Within ML-r2SCAN+rVV10, tetragonal HfNb2O7 [I4mm] is found to have a formation energy of -3.12 eV per atom.